Surrogate-model predictions

When Pm-3m AuZn(100) on Pmmn Ag3Sn(021) is calculated with ML-r²SCAN+rVV10, the separation work is 2.12 J m⁻².
We ran ML-r²SCAN+rVV10 on hexagonal WB₂(101̄2) grown on hexagonal MoTe₂(0001) (remark: this method failed a lab check: work of separation) and found that its separation work is 0.94 J m⁻².